Rough figures, taken from calculations and perturbed at random.

The upper bound on the migration barrier (in all three dimensions) obtained with approximate DFT-r2SCAN for Co migration by the interstitial mechanism in GeO2 (P3121, α-quartz, charge +2, unpaired electrons: 3) is about 1.83 eV.
At the approximate DFT-r2SCAN level, the upper bound on the migration barrier (in all three dimensions) for the La–vacancy pair moving on the Hf sublattice in polar orthorhombic HfO2 (5- charge state) (remark: The r2SCAN search in 96 sites also met a path whose top is at only about 2.7 eV) is 4.84 eV.
The approximate DFT-r2SCAN number for the upper bound on the migration barrier (in all three dimensions) of Sb hopping between interstitial positions in rutile TiO2 (5+ charge state) (remark: r2SCAN's barrier changed by -0.58 eV from the smaller supercell to the larger, so it may not be converged in the cell's size) is about 2.0 eV.
With the approximate DFT-r2SCAN functional, the upper bound on the migration barrier (in all three dimensions) for Sn hopping between interstitial positions in α-quartz GeO2 (4+ charge state) (remark: r2SCAN's barrier changed by -0.35 eV from the smaller supercell to the larger, so it may not be converged in the cell's size) works out to 1.87 eV.
Approximate DFT-r2SCAN puts the upper bound on the migration barrier (within the (0 0 1) plane) for Be hopping between interstitial positions in ordered crystalline InGaZnO4 (2+ charge state) at about 1.0 eV.
According to approximate DFT-r2SCAN, the upper bound on the migration barrier (within the (1 0 0) plane) for the C–vacancy pair moving on the N sublattice in orthorhombic Si2N2O (neutral charge state) equals about 5.09 eV.
Approximate DFT-r2SCAN | Ru hopping between interstitial positions in orthorhombic YF3 (1+ charge state, unpaired electrons: 1) | upper bound on the migration barrier (in all three dimensions) | about 1.88 eV
Modelling W hopping between interstitial positions in wurtzite AlN (2+ charge state, unpaired electrons: 2) with approximate DFT-r2SCAN, one finds that the upper bound on the migration barrier (in all three dimensions) is 2.47 eV.
The approximate DFT-r2SCAN upper bound on the migration barrier (in all three dimensions) for vanadium migration by the interstitial mechanism in ZrO2 (P21/c, monoclinic, charge +2, unpaired electrons: 3) is about 2.6 eV.
Here the upper bound on the migration barrier (in all three dimensions) for Sb hopping between interstitial positions in ordered crystalline InGaZnO4 (5+ charge state) (remark: In r2SCAN a form with the displaced host atom further from the guest, or the host further rearranged, lies up to 0.8 eV below the lowest compact form; The lowest form's or the saddle's largest moves, in the smaller cell and then in HSE06, add up to over 0.8 Å, so HSE06's value is less sure) is given by approximate DFT-r2SCAN as 3.30 eV.
Note on Hf migration by the interstitial mechanism in ZrSiO4 (I41/amd, zircon-type, charge +2) (remark: In r2SCAN a form with the displaced host atom further from the guest, or the host further rearranged, lies up to 0.1 eV below the lowest compact form): upper bound on the migration barrier (in all three dimensions) with approximate DFT-r2SCAN is 2.2 eV.
The approximate DFT-r2SCAN number for the upper bound on the migration barrier (in all three dimensions) of Hf migration by the vacancy mechanism in TiO2 (P42/mnm, rutile, on Ti's site, paired with a vacancy of Ti, charge -4) is about 3.03 eV.
For a system consisting of the P–vacancy pair moving on the N sublattice in β-Si3N4 (1+ charge state) (remark: At the highest saddle the closed shell isn't the lowest electronic state), the approximate DFT-r2SCAN upper bound on the migration barrier (in all three dimensions) is about 4.74 eV.
Going by approximate DFT-r2SCAN, the upper bound on the migration barrier (in all three dimensions) for Mo hopping between interstitial positions in zircon-type ZrSiO4 (6+ charge state) should be 3.8 eV.
Turning to Cd migration by the vacancy mechanism in BeO (P63mc, wurtzite, on Be's site, paired with a vacancy of Be, charge -2), the approximate DFT-r2SCAN upper bound on the migration barrier (in all three dimensions) amounts to 2.2 eV.
This section concerns Ta hopping between interstitial positions in ordered ferroelectric Hf0.5Zr0.5O2 (5+ charge state) (remark: The r2SCAN search in the smaller supercell gave a path whose top lies 0.3 eV above this path's highest saddle in that same cell; r2SCAN's barrier changed by -0.65 eV from the smaller supercell to the larger, so it may not be converged in the cell's size), whose upper bound on the migration barrier (within the (0 1 0) plane) in approximate DFT-r2SCAN is 2.65 eV.
The short answer is that the approximate DFT-r2SCAN upper bound on the migration barrier (within the (1 0 0) plane) for He hopping between interstitial positions in orthorhombic NiSi is 1.14 eV.
